Estimates, from a fitted model

Columns: ML-estimated thermal conductivity [W/(m K)]; ML-estimated volume per atom [Å³]; ML-estimated Debye temperature Θ_D [K]; ML-estimated highest Raman-active frequency [cm⁻¹]
monoclinic In4NiB2O10 (No. 14) is 4.3, 10.63, 480, 1200
mercuric nitride is 3.1, 18.41, 140, 550
lithium zinc fluoride (LiZnF3) is 3.6, 10.26, 460, 550
Sr2EuGaO5 is 3.1, 14.43, 380, 690
Ag4Br3Cl6Rb2Sb is 0.17, 28.4, 130, 280
V2PtS6 is 13, 17.60, 280, 400
rubidium niobium silver iodide (RbNb2Ag2I13) is 0.42, 38.3, 110, 210
GaSe13 is 1.0, 28.2, 160, 310
Na2O3Sn2 is 2.2, 17.70, 280, 640
ScGa3GeTe6 is 0.9, 29.0, 200, 290
lithium yttrium lutetium fluoride (LiY0.31Lu0.69F4) is 3.9, 11.70, 370, 500
LiMgAsS3 is 1.3, 19.86, 320, 420
Rb3Sb2I6Cl3 is 0.30, 40.5, 130, 230
Sr2Si0.77Ge0.23 is 0.78, 33.5, 240, 220
FeSi3Ag24O19 is 1.1, 14.43, 210, 760
vanadium palladium sulfide (V2PdS6) is 13, 17.66, 290, 430
RbBe3V3O8F6 is 2.3, 13.52, 370, 1100
AgAs0.2Sb0.8Se2 is 0.37, 24.2, 180, 210
palladium nickel phosphide (PdNi6P4) is 16, 11.75, 350, 420
Cr3Sb2As8 is 2.9, 19.03, 320, 290
dysprosium cobalt antimonide (DyCoSb) is 2.2, 20.3, 280, 220
tetragonal lithium yttrium lutetium fluoride (LiY0.68Lu0.32F4) (No. 88) is 4.5, 11.86, 400, 480
Sr8Ga18.77Si27.23 is 10, 20.7, 360, 400
ErAl1.8Te0.2 is 14, 20.8, 350, 340